# A fitted model's guesses

monoclinic Ba2I2F2 (#12), (20-1) face / ML-r2SCAN / ionization potential (IP): 6.45 eV